Br3MnNa in Pnma by ML-r²SCAN+U+rVV10 -> predicted direct band gap deformation potential ∂Eg,dir/∂ln V 1.52 eV